Machine-learning estimates, not calculations

wurtzite ZnO, substitutional Sc on the Zn site directly beside an extra H atom between lattice sites by ML-estimated HSE06 => binding energy at E_F = the valence band's top -0.45 eV
β-Si3N4, nearest-neighbour configuration of substitutional Sc on the Si site and Si on the N sublattice by ML-predicted HSE06 (remark: shallow levels aren't counted) => +4/+3 thermodynamic level (from VBM) 0.87 eV
4H-SiC in P63mc, 1NN complex of the Cr_i defect with a single F atom replacing C by surrogate HSE06 (remark: shallow levels aren't counted) => location of ε(+1/0) above the valence band edge 2.21 eV
sinoite (Si2N2O), nearest-neighbor pair of La on the Si site and an Al_Si substitution by ML-HSE06 => binding energy (positive if they attract) (Al_Si(-1) + La_Si(-1) → Al_Si–La_Si(-2)) -0.71 eV
MgO in Fm-3m, nearest-neighbor pair of a H interstitial and Zr replacing a Mg atom by ML-estimated HSE06 => binding energy with pair and constituents neutral 2.84 eV
cubic BN, Ga at a B site paired with substitutional I on the N sublattice by estimated HSE06 => binding energy (positive if they attract) (between neutral defects) 1.29 eV
m-ZrO2, Mn on the Zr sublattice in the first coordination shell of the Ga-on-Zr substitution by ML-predicted HSE06 => fixed-charge binding energy (q = +3) 0.14 eV
alpha-quartz GeO2 in P3121, Ga on the Ge site paired with Sn in place of one Ge atom by ML-estimated HSE06 => energy lowering upon pairing, Ga_Ge(+1) + Sn_Ge(0) → Ga_Ge–Sn_Ge(+1) 0.22 eV
antiferrodistortive SrTiO3, Fe_Ti-Ta_Ti complex by ML-estimated HSE06 => complex binding energy for total charge +1 0.01 eV
wurtzite AlN, Sc occupying one Al site directly beside the Re-on-Al substitution by surrogate HSE06 => association energy for Re_Al(+1) + Sc_Al(0) → Re_Al–Sc_Al(+1) 0.15 eV
zinc-blende BAs, Ta on interstitial sites with charge +4 by ML-r2SCAN => hopping barrier for long-range diffusion 2.75 eV
corundum (Al2O3), one N atom in an interstitial position in the first coordination shell of one Ga atom in place of a host Al atom by ML-estimated HSE06 => energy gain upon Ga_Al(0) + N_i(+2) → Ga_Al–N_i(+2) 0.17 eV
diamond cubic Si in Fd-3m, nearest-neighbour pair of an extra Cu atom between lattice sites and Cu at an interstitial site by ML-HSE06 (remark: shallow levels aren't counted) => thermodynamic +2/+1 level above the valence band 0.55 eV
ZrSiO4 in I41/amd, In migration by the interstitial mechanism, zircon-type, charge +1 by surrogate r2SCAN => rate-limiting migration barrier 0.16 eV
cubic In2O3, Mg on In's site next to P on In's site by surrogate HSE06 => binding energy at E_F = the conduction band's bottom 0.89 eV
polar orthorhombic HfO2, La atom occupying a Hf site paired with an O atom at an interstitial site by ML-predicted HSE06 => binding energy when E_F lies at mid-gap 0.37 eV